compound & space group & method & B_0 [GPa] \\
\hline
hexagonal Dy₂TaTi₂Br & P6̄m2, #187 & ML-r²SCAN & 75 \\